These calculated values have been blurred a little, so none is exact

[approximate DFT-HSE06] polar orthorhombic HfO₂ in Pca2₁, #29, interstitial Br diffusion, -1 charge state (remark: In r2SCAN a form with the displaced host atom further from the guest, or the host further rearranged, lies up to 0.3 eV below the lowest compact form): Em along [0 0 1] = 1.38 eV